Calculated results with some random noise added

compound, symmetry, system, theory, transition level ε(+2/+1) measured from the VBM [eV]
monoclinic HfO2, P21/c, N on O's site next to N on O's site, approximate HSE06, 2.17